Surrogate-model predictions

crystal & method & remark & work of separation W$_{sep}$ [J m-2] \\
\hline
P63/mmc Zr(0001) on Fm-3m VN(100) & surrogate r²SCAN+rVV10 & - & 3.59 \\
film of trigonal GST(0001) on hexagonal zinc sulfide (10$\bar{1}$0) & surrogate r²SCAN+rVV10 & - & 0.26 \\
P-3m1 ZrTe2(0001) on Pbcn W2C(101) & surrogate r²SCAN+rVV10 & - & 1.78 \\
Fm-3m TaN(100) on Pnnm NiSb2(101) & surrogate r²SCAN+rVV10 & - & 1.71 \\
hafnium(0001) coating on barium tungstate (001) (scheelite type) & surrogate r²SCAN+rVV10 & this method failed a lab check: a work of adhesion's change between two substrates & 2.01 \\
film of cubic zirconium dodecaboride (110) on tetragonal thallium tetrafluoroaluminate (001) & surrogate r²SCAN+rVV10 & this method failed a lab check: work of separation & 0.58 \\
TiAl(101) on NiSi2(110) (fluorite structure) & surrogate r²SCAN+rVV10 & this method has passed no lab check, and failed one on pairs that react & 3.1 \\
film of tetragonal MnIr(101) on Cu3Au-type HfIr$_{3}$(100) & surrogate r²SCAN+rVV10 & - & 5.26 \\
film of hexagonal ruthenium(10$\bar{1}$0) on hexagonal vanadium phosphide (10$\bar{1}$0) & surrogate r²SCAN+rVV10 & - & 4.36 \\
Pm-3n V3Sn(111) on P63mc PbI2(0001) [4H polytype] & surrogate r²SCAN+rVV10 & this method failed a lab check: work of separation & 0.87 \\
film of β-Ta$_{2}$N(11$\bar{2}$$\bar{1}$) on face-centered cubic lead(100) & surrogate r²SCAN+rVV10 & - & 1.91 \\
C2/m CoGe(001) on Fd-3m Ti2C(111) & surrogate r²SCAN+rVV10 & - & 4.49 \\
film of rhombohedral trinickel diselenide (01$\bar{1}$2) on cubic platinum diphosphide (100) & surrogate r²SCAN+rVV10 & this method failed a lab check: work of separation & 1.66 \\
film of hexagonal Mo$_{2}$GaC(0001) on tetragonal dihafnium silicide (101) & surrogate r²SCAN+rVV10 & - & 4.62 \\
film of hexagonal hafnium(10$\bar{1}$0) on monoclinic magnesium tungstate (010) & surrogate r²SCAN+rVV10 & this method failed a lab check: work of separation & 2.25 \\
P2/c YTaO4(001) on Pnma SrZrO3(010) & surrogate r²SCAN+rVV10 & - & 1.32 \\
film of tetragonal CoPt(101) on orthorhombic calcium sulfate (100) & surrogate r²SCAN+rVV10 & this method failed a lab check: work of separation & 0.44 \\
film of cubic lanthanum aluminate (110) on monoclinic lanthanum tantalate (100) & surrogate r²SCAN+rVV10 & - & 1.61 \\
film of monoclinic bismuth dioxide (100) on cubic zinc sulfide (100) & surrogate r²SCAN+rVV10 & - & 1.42 \\
P42/mnm MoO2(001) on I4/mcm Fe2B(001) & surrogate r²SCAN+rVV10 & - & 2.99 \\
Pm-3m HfRu(110) on I4/mmm TiAl3(001) & surrogate r²SCAN+rVV10 & - & 3.79 \\
cadmium(0001) coating on yttrium orthoaluminate (010) (orthorhombic perovskite type) & surrogate r²SCAN+rVV10 & this method failed a lab check: a work of adhesion's change between two substrates & 1.21 \\
film of rhombohedral Sb$_{2}$Te$_{2}$Se(0001) on hexagonal CaIn$_{2}$P$_{2}$(0001) & surrogate r²SCAN+rVV10 & - & 0.93 \\
film of hexagonal LaZn$_{5}$(10$\bar{1}$0) on hexagonal technetium(10$\bar{1}$1) & surrogate r²SCAN+rVV10 & - & 3.56 \\
lithium(110) coating on hafnium silicate (100) (zircon type) & surrogate r²SCAN+rVV10 & this method failed a lab check: a work of adhesion's change between two substrates & 1.15 \\
film of cubic trivanadium silicide (100) on hexagonal yttrium diboride (10$\bar{1}$1) & surrogate r²SCAN+rVV10 & - & 3.15 \\
film of monoclinic tantalum diarsenide (20$\bar{1}$) on orthorhombic Cu$_{3}$Sn(001) & surrogate r²SCAN+rVV10 & - & 1.63 \\
film of hexagonal magnesium(10$\bar{1}$0) on orthorhombic RbO(011) & surrogate r²SCAN+rVV10 & this method failed a lab check: work of separation & 0.29 \\
film of cubic lanthanum hafnate (110) on rhombohedral RbLaO$_{2}$(10$\bar{1}$4) & surrogate r²SCAN+rVV10 & - & 1.03 \\
film of antifluorite dirhodium phosphide (110) on orthorhombic cobalt sulfarsenide (010) & surrogate r²SCAN+rVV10 & this method failed a lab check: work of separation & 1.75 \\
film of rhombohedral La$_{4}$Ti$_{3}$O$_{12}$(10$\bar{1}$4) on kesterite-type CZTS(100) & surrogate r²SCAN+rVV10 & - & 1.18 \\
film of hexagonal niobium nitride (10$\bar{1}$1) on cubic YMg(100) & surrogate r²SCAN+rVV10 & - & 3.21 \\